crystal	functional	remark	change in threshold voltage [V]
amorphous SiO2/HfO2 with a mixed-oxide dipole layer (75% P, 25% Pr)	ML-r²SCAN	a learned potential made the glass; this method failed a lab check; the HfO2 is largely crystalline	-0.513
amorphous SiO2/HfO2 with an oxide layer of 50% Ca and 50% Ti	ML-r²SCAN	a learned potential made the glass; this method failed a lab check; the HfO2 is largely crystalline	-0.442